Machine-learning estimates, not calculations

At the ML-estimated HSE06 level, the Mg_Ge-Ti_Ge pair in α-quartz GeO2 (remark: shallow levels aren't counted) shows a (-1/-2) level measured from the valence band maximum of 3.14 eV.